Estimated by a model fitted to DFT

crystal  method  remark  work of separation [J/m²]
P-6m2 MoP(0001) on Pm-3m Ca3PN(110)  surrogate r2SCAN+rVV10  this method failed a lab check: work of separation  1.36
Mn₂Au(001) [I4/mmm] on TmMg(100) [Pm3̄m]  surrogate r2SCAN+rVV10  -  2.76
WP₂(010) [Cmc2₁] on HoMg(100) [Pm3̄m]  surrogate r2SCAN+rVV10  -  3.52
Nb₃S₄(112̄0) [P6₃/m] on NbAs(001) [I4₁md]  surrogate r2SCAN+rVV10  -  2.7